# Properties predicted by machine learning

We ran ML-r²SCAN on a neutral vacant oxygen site (Va_O) in calcium gadolinium oxide (Ca₃Gd₄O₉) in #155 (O-rich regime) and found that its E_f is 6.53 eV.

We ran ML-r2SCAN+U+rVV10 on the (100) face of sodium chromium bromide (Na₅CrBr₈) in #65 (from the bulk band edges) and found that its ionization potential (IP) is 6.65 eV.

When a neutral vacant nitrogen site (Va_N) in ZnB₁₆N₁₆ in #156 (N-rich regime) is calculated with ML-r²SCAN, the E_f is 5.42 eV.

When amorphous Zn₀.₇₇Al₀.₁₃W₀.₁O₁.₂₇ is calculated with ML-r2SCAN with HSE06's shift (remark: a learned potential made the glass; this method failed a lab check), the predicted Tauc gap energy ET is 3.24 eV.

We ran ML-r2SCAN+rVV10 on K2MgSe2 in Ibam (temperature: 300) and found that its isotopically pure average lattice thermal conductivity at 300 K (r2SCAN, BTE) is 1.32 W/(m K).

We ran an ML model of a dielectric-dependent hybrid + SOC on YScO₃/PbHfO₃ grown on K₀.₅Ag₀.₅TaO₃(001) (remark: this method failed a lab check) and found that its valence band offset ΔEv (positive if lower in PbHfO₃) is -0.72 eV.

We ran ML-r²SCAN on GeSiF6 in C2/c (remark: without LO-TO splitting) and found that its highest Γ-point phonon frequency is 795 1/cm.

When PdZr6O14 in Pmm2 is calculated with ML-r2SCANh, the ε_inf is 5.46.

When 1L-PtS₂ in contact with Hf(0001) is calculated with ML-r2SCAN+rVV10 with HSE06 band edges (remark: this method failed a lab check), the n-type Schottky barrier height is 1.85 eV.

We ran ML-HSE on Co₆WO₆(AsO₃)₂ in #63 and found that its predicted bandgap energy is 3.24 eV.

When cadmium beryllium sulfide (CdBe₄S₅) in #82 is calculated with ML-r2SCAN+rVV10, the bulk modulus is 90 GPa.

We ran ML-r²SCAN on the (101̄) face of Zr₂Be₅Ge₃Sb₁₀ in #3 (from the bulk band edges) and found that its ionization potential (IP) is 4.62 eV.